Surrogate-model predictions for real and hypothetical materials

compound  space group  method  remark  result
amorphous B–Si–Hf–O–N (21.8 at.% B, 14.5 at.% Si, 4 at.% Hf, 39.4 at.% O and 20.3 at.% N)  -  ML-r2SCAN+rVV10  a learned potential made the glass  Young's modulus 83 GPa
Dy₂Zr₁₂Se₃N₇  Immm  ML-r2SCAN  -  ΔEf -1.54 eV per atom
ZnTi₂N₃  R3m  ML-r2SCAN  without LO-TO splitting  highest-frequency Γ mode without LO–TO splitting 673 cm^-1
HgGaSbTe  R3m  ML-r2SCAN+rVV10  -  ΔEf -0.17 eV per atom